Task: estimate the ML-DFT-r2SCAN result for Ba4CdCoC5N7 (space group Pnma).
Answer: strongest infrared line 2310 cm-1

Q: What does ML-r2SCAN+rVV10 give for Tl3PuS3 (space group P21/m, #11) (absolute temperature 300 K)?
A: The lattice thermal conductivity is 0.6 W/(m K).